Tl2CoCl4 [P2_1/m] was studied in ML-r²SCAN+U+rVV10 (remark: without LO-TO splitting), where its highest optical phonon frequency at Γ equals 318 cm-1.

Ti8ZrAl7 [Fm-3m] was studied in ML-DFT-r2SCAN (remark: without LO-TO splitting), where its highest optical phonon frequency at Γ equals 371 cm-1.

Within ML-DFT-r2SCAN, Ta3Nb4B4C4 [C2/m] (remark: without LO-TO splitting) is found to have a highest optical phonon frequency at Γ of 771 cm-1.

Within ML-DFT-r2SCAN, Ba3Na6GaSb2P7 [P-1] (remark: without LO-TO splitting) is found to have a highest optical phonon frequency at Γ of 365 cm-1.

Within ML-DFT-HSE06, Sr2ScTaN4 [I-4] (remark: without LO-TO splitting) is found to have a highest optical phonon frequency at Γ of 858 cm-1.

Within ML-r²SCAN+rVV10, Sr3Pt3Bi4 [I-43d] (remark: without LO-TO splitting) is found to have a highest optical phonon frequency at Γ of 140 cm-1.

Ba2MgUO6 [P2_1/c] was studied in ML-DFT-r2SCAN (remark: without LO-TO splitting), where its highest optical phonon frequency at Γ equals 750 cm-1.

Sr4Ti5Pt4O22 [C2/m] was studied in ML-r²SCANh (remark: without LO-TO splitting), where its highest optical phonon frequency at Γ equals 796 cm-1.

Within ML-DFT-r2SCAN, Ba9Ge3N10 [P63/m] (remark: without LO-TO splitting) is found to have a highest optical phonon frequency at Γ of 705 cm-1.

Au2SnF8 [P-1] was studied in ML-r²SCAN+rVV10 (remark: without LO-TO splitting), where its highest optical phonon frequency at Γ equals 636 cm-1.

TbPS4 [P-1] was studied in ML-r²SCAN+rVV10 (remark: without LO-TO splitting), where its highest optical phonon frequency at Γ equals 611 cm-1.

Within ML-r²SCANh, PbSrTi2O6 [P4mm] (remark: without LO-TO splitting) is found to have a highest optical phonon frequency at Γ of 806 cm-1.

TlV2SbO8 [C2/c] was studied in ML-DFT-r2SCAN (remark: without LO-TO splitting), where its highest optical phonon frequency at Γ equals 996 cm-1.

La6Mn2FeCoSe7S7 [P6_3] was studied in ML-r²SCAN+rVV10 (remark: without LO-TO splitting), where its highest optical phonon frequency at Γ equals 340 cm-1.

Within ML-r²SCAN+U, LiNiRuO4 [Imma] (remark: without LO-TO splitting) is found to have a highest optical phonon frequency at Γ of 689 cm-1.

Within ML-DFT-HSE06, Nd2GaScO6 [P2_1/c] (remark: without LO-TO splitting) is found to have a highest optical phonon frequency at Γ of 679 cm-1.